Estimated by a model fitted to DFT

[surrogate HSE06] silicon, Ag on Si's site next to P on Si's site: binding energy (Fermi level at the valence band's top) = 0.52 eV
[ML-predicted r2SCAN] GaSb in F-43m, Zr substituting Ga and migrating via a Ga vacancy in charge state +2, zinc-blende: migration barrier = 1.85 eV
[surrogate HSE06] beta-Ga2O3 in C2/m, Sr on Ga's site next to interstitial Ni (remark: shallow levels aren't counted): position of the +1/0 level above the VBM = 3 eV
[ML-predicted HSE06] α-quartz SiO2, one Zr atom in place of a host Si atom immediately neighbouring one N atom in an interstitial position: charge-conserving binding energy for Zr_Si(0) + N_i(0) → Zr_Si–N_i(0) = 0.42 eV
[surrogate r2SCAN] monoclinic ZrO2, interstitially diffusing N in the +1 charge state: kinetic barrier to long-range diffusion = 2.23 eV
[ML-estimated HSE06] beta-SiC, nearest-neighbor pair of an extra, interstitial K atom and interstitial Cr (remark: shallow levels aren't counted): ε(+3/+2) referenced to the valence band edge = 0.5 eV
[estimated HSE06] MgO in Fm-3m, N occupying one O site and one Li atom in an interstitial position on neighbouring sites: binding energy of the complex formed via N_O(+1) + Li_i(+1) → N_O–Li_i(+2) = -0.37 eV
[ML-r2SCAN] Ag, vacancy-mediated La_Ag (V_Ag partner), fcc: migration enthalpy = 0.98 eV